Estimated by a model fitted to DFT

AlN (aluminium nitride), (Sn_Al–Ti_Al) defect complex
functional: estimated HSE06
binding energy for (Sn_Al-Ti_Al)^{-1} formed from Sn_Al^{-1} + Ti_Al^{0} (energy released on pairing): 0.7 eV

YOF [R-3m], As migration by the interstitial mechanism, rhombohedral, charge +1
functional: estimated r²SCAN
migration barrier: 1.45 eV